sodium calcium cerium chloride (Na2CaCeCl8) (I4); ML-r²SCAN shifted to the HSE06 gap; refractive index at 589 nm (along c) 1.90
Na3TaSe3S (R3m); ML-r²SCAN+rVV10 shifted to the HSE06 gap; refractive index at 589 nm (along c) 2.15
CsKCa2Sc2F12 (Imma); ML-r²SCAN shifted to the HSE06 gap; refractive index at 589 nm (along c) 1.45
BaSbO2F (Cmcm); ML-r²SCAN shifted to the HSE06 gap; refractive index at 589 nm (along c) 1.98
yttrium beryllium oxide (Y6BeO12) (R-3); ML-r²SCAN shifted to the HSE06 gap; refractive index at 589 nm (along c) 2.32
CsKH2PdF8 (P21/c); ML-r²SCAN shifted to the HSE06 gap; refractive index at 589 nm (along c) 1.54
tin ditelluride (SnTe2) (I-42d); ML-r²SCAN+rVV10 shifted to the HSE06 gap; refractive index at 589 nm (along c) 3.95
K3ScSi2O7 (Pnma); ML-r²SCAN shifted to the HSE06 gap; refractive index at 589 nm (along c) 1.65
CaYAgTe2S (Cmcm); ML-r²SCAN+rVV10 shifted to the HSE06 gap; refractive index at 589 nm (along c) 3.27
radium technetium hydride (RaTcH9) (P63/mmc); ML-r²SCAN shifted to the HSE06 gap; refractive index at 589 nm (along c) 2.00
Sr3HfZr3Ni5O22 (P-1); ML-r²SCAN+U shifted to the HSE06 gap; refractive index at 589 nm (along c) 2.34
Sr2SeF2 (I4/mmm); ML-r²SCAN shifted to the HSE06 gap; refractive index at 589 nm (along c) 1.93
Y2In2CBr3F5 (P1); ML-r²SCAN+rVV10 shifted to the HSE06 gap; refractive index at 589 nm (along c) 2.02
Cs2K2UWO8 (Cc); ML-r²SCAN shifted to the HSE06 gap + SOC; refractive index at 589 nm (along c) 1.85
Bi4Te4BrCl3 (Fmmm); ML-r²SCAN shifted to the HSE06 gap + SOC; refractive index at 589 nm (along c) 3.88
SrZnOSe (P3m1); ML-r²SCAN shifted to the HSE06 gap; refractive index at 589 nm (along c) 2.10